Machine-learning estimates, not calculations

formula, theory, remark, work of separation per unit area [J/m2]
film of tetragonal Ti5Te4(110) on orthorhombic MgB7(011), estimated r2SCAN+rVV10, this method failed a lab check: work of separation, 1.6
film of cubic Na(110) on cubic V3Sb(111), estimated r2SCAN+rVV10, -, 1.2
P42/mnm IrO2(100) on Ama2 Sr2SnS4(100), estimated r2SCAN+rVV10, this method failed a lab check: work of separation, 1.1
film of hexagonal Sr(10-10) on cubic Pb(100), estimated r2SCAN+rVV10, -, 1.2
film of hexagonal WC(11-20) on rhombohedral Ga2O3(0001), estimated r2SCAN+rVV10, this method failed a lab check: work of separation, 2.2
film of cubic ScB12(110) on orthorhombic ScAlO3(001), estimated r2SCAN+rVV10, this method failed a lab check: work of separation, 3.1
film of cubic NdZn(111) on rhombohedral ZnTiO3(0001), estimated r2SCAN+rVV10, this method failed a lab check: work of separation, 2.7
Fd-3m LaRh2(110) on P63/mmc MoTe2(0001), estimated r2SCAN+rVV10, this method failed a lab check: work of separation, 1.3
film of cubic BaNbO3(110) on trigonal ZrTe2(0001), estimated r2SCAN+rVV10, -, 0.6
film of tetragonal Nb3B2(111) on cubic Ni3Ge(100), estimated r2SCAN+rVV10, -, 5.4
film of cubic TiN(100) on cubic Ra(110), estimated r2SCAN+rVV10, -, 0.8
film of rhombohedral PdCoO2(01-15) on hexagonal ThNi2(10-10), estimated r2SCAN+rVV10, -, 3.7